Values estimated by a neural network (not first-principles results).

With ML-r2SCAN meta-GGA, we obtain for amorphous Si85Mg8Ti7 oxide (remark: a learned potential made the glass) a ΔE_form of -2.92 eV atom⁻¹. Calculations on amorphous Sb-Te-Ge-Ga (31 at.% Te, 26 at.% Ge and 10 at.% Ga, balance Sb) with ML-r²SCAN+D3 (remark: a learned potential made the glass) yield a ΔE_form of -0.02 eV atom⁻¹. With ML-r²SCAN+D3, we obtain for amorphous Te-Ge-As (31 at.% Ge and 8 at.% As, balance Te) (remark: a learned potential made the glass) a ΔE_form of 0.07 eV atom⁻¹. With ML-r2SCAN meta-GGA, we obtain for amorphous Si86Tb14 oxide (remark: a learned potential made the glass) a ΔE_form of -2.98 eV atom⁻¹. Calculations on amorphous Ge91Ti9 oxynitride with 32% N with ML-r2SCAN meta-GGA (remark: a learned potential made the glass) yield a ΔE_form of -1.62 eV atom⁻¹. Calculations on amorphous Se-Sn-Te (31 at.% Sn and 30 at.% Te, balance Se) with ML-r²SCAN+D3 (remark: a learned potential made the glass) yield a ΔE_form of -0.14 eV atom⁻¹. With ML-r2SCAN meta-GGA, we obtain for amorphous GeAlON (21.2 at.% Ge, 15.4 at.% Al, 58.9 at.% O and 4.4 at.% N) (remark: a learned potential made the glass) a ΔE_form of -2.38 eV atom⁻¹. With ML-r²SCAN+D3, we obtain for amorphous Ge11Se89 (remark: a learned potential made the glass) a ΔE_form of 0.00 eV atom⁻¹. Calculations on amorphous silicon titanium lanthanum oxide (Ti/(Si+Ti+La) = 0.37, La/(Si+Ti+La) = 0.2) with ML-r2SCAN meta-GGA (remark: a learned potential made the glass) yield a ΔE_form of -3.14 eV atom⁻¹. With ML-r²SCAN+D3, we obtain for amorphous Se-Ge-Si (26 at.% Ge and 14 at.% Si, balance Se) (remark: a learned potential made the glass) a ΔE_form of -0.26 eV atom⁻¹. With ML-r2SCAN meta-GGA, we obtain for amorphous SiSrON (31.9 at.% Si, 3.2 at.% Sr, 61.1 at.% O and 3.9 at.% N) (remark: a learned potential made the glass) a ΔE_form of -2.80 eV atom⁻¹. With ML-r²SCAN+D3, we obtain for amorphous Te-As (12 at.% As, balance Te) (remark: a learned potential made the glass) a ΔE_form of 0.12 eV atom⁻¹. Calculations on amorphous SiMgYON (31.4 at.% Si, 6.4 at.% Mg, 2 at.% Y, 36.8 at.% O and 23.5 at.% N) with ML-r2SCAN meta-GGA (remark: a learned potential made the glass) yield a ΔE_form of -2.16 eV atom⁻¹. Calculations on amorphous AlSiLaON (23.2 at.% Al, 12.8 at.% Si, 2.7 at.% La, 55.2 at.% O and 6.1 at.% N) with ML-r2SCAN meta-GGA (remark: a learned potential made the glass) yield a ΔE_form of -2.89 eV atom⁻¹. Calculations on amorphous Si64Y21Al15 oxide with ML-r2SCAN meta-GGA (remark: a learned potential made the glass) yield a ΔE_form of -3.12 eV atom⁻¹. Calculations on amorphous Si21Ge11Se47Te21 with ML-r²SCAN+D3 (remark: a learned potential made the glass) yield a ΔE_form of -0.21 eV atom⁻¹. With ML-r2SCAN meta-GGA, we obtain for amorphous silicon tantalum scandium oxide (Ta/(Si+Ta+Sc) = 0.37, Sc/(Si+Ta+Sc) = 0.1) (remark: a learned potential made the glass) a ΔE_form of -2.99 eV atom⁻¹. With ML-r²SCAN+D3, we obtain for amorphous Si27Te73 (remark: a learned potential made the glass) a ΔE_form of 0.03 eV atom⁻¹. Calculations on amorphous scandium silicon tantalum oxide (Si/(Sc+Si+Ta) = 0.32, Ta/(Sc+Si+Ta) = 0.08) with ML-r2SCAN meta-GGA (remark: a learned potential made the glass) yield a ΔE_form of -3.34 eV atom⁻¹. With ML-r2SCAN meta-GGA, we obtain for amorphous Sr48Si42Ta10 oxide (remark: a learned potential made the glass) a ΔE_form of -3.16 eV atom⁻¹. With ML-r²SCAN+D3, we obtain for amorphous S-As-Ge (43 at.% As and 6 at.% Ge, balance S) (remark: a learned potential made the glass) a ΔE_form of -0.08 eV atom⁻¹. With ML-r2SCAN meta-GGA, we obtain for amorphous Si91Mg9 oxynitride with 7% N (remark: a learned potential made the glass) a ΔE_form of -2.74 eV atom⁻¹. With ML-r²SCAN+D3, we obtain for amorphous As-Ge (47 at.% Ge, balance As) (remark: a learned potential made the glass) a ΔE_form of -0.06 eV atom⁻¹. With ML-r2SCAN meta-GGA, we obtain for amorphous tantalum silicon lanthanum oxide (Si/(Ta+Si+La) = 0.3, La/(Ta+Si+La) = 0.13) (remark: a learned potential made the glass) a ΔE_form of -3.04 eV atom⁻¹.